Ga2AsSb channel with an a-In0.9Hf0.1O1.55 dielectric by ML-r2SCAN with hybrid band edges (remark: a learned potential made the glass; this method failed a lab check) => electron barrier -0.57 eV
Mg2Cr2O7 [P-1] by ML-r2SCAN+U => formation energy -2.28 eV/atom
amorphous Al82Pb18 oxide by ML-r2SCAN with HSE06's shift (remark: a learned potential made the glass; this method failed a lab check) => estimated Tauc gap 4.19 eV
ordered CdTe0.875S0.125 (111) surface [F-43m] by ML-r2SCAN => ionization energy 5.48 eV
glassy Se-Si-As (34 at.% Si and 6 at.% As, balance Se) by ML-HSE06 (remark: a learned potential made the glass) => estimated gap without tail states 2.85 eV
thorium selenite [P-3] by ML-r2SCAN => electronic permittivity by r2SCAN 3.56
glassy AlSiHfON (20.6 at.% Al, 11.6 at.% Si, 6.6 at.% Hf, 49 at.% O and 12.2 at.% N) by ML-r2SCAN (remark: a learned potential made the glass) => static dielectric constant 9.5
BaCdZr2O6 [Pmn21] by ML-r2SCAN => estimated band gap 3.65 eV